ML estimates for materials that may not exist

tetragonal NaBiGeS₄ (P4/nnc) | ML-r2SCAN+rVV10 | bulk modulus: 29 GPa
monoclinic Cs₂Be₂O₃ (P2₁/c) | ML-r2SCAN, quasi-harmonic to first order | mean linear thermal expansion coefficient at 300 K from r2SCAN: 19 ppm/°C
RhGaTe₂(101) [I4̄2d] covered by Na₂PtO₂(011) [Immm] | ML-r2SCAN+rVV10 with HSE06 band edges | valence band offset of Na₂PtO₂ with respect to RhGaTe₂: -0.5 eV
cubic RbRaYWO₆ (F4̄3m), calculated at 300 K | ML-r2SCAN meta-GGA | k_L (no isotope scattering): 5 W/m-K
ScZr3Mo2Ge6 (R-3m) | ML-r2SCAN meta-GGA | rigidity modulus: 77 GPa
interface of In₀.₇₅Ga₀.₂₅As₀.₇₅Sb₀.₂₅ with AlSb (substrate: MgSe(001)) | ML-HSE06 with spin–orbit coupling (remark: this method failed a lab check) | conduction band offset of AlSb with respect to In₀.₇₅Ga₀.₂₅As₀.₇₅Sb₀.₂₅: 0.9 eV
triclinic RhHf₇O₁₆ (P1) | ML-r2SCAN meta-GGA | bulk modulus: 209 GPa
monoclinic Ag₂Hg₂AcV₃O₁₂ (Cc) | ML-r2SCAN meta-GGA | bulk modulus: 67 GPa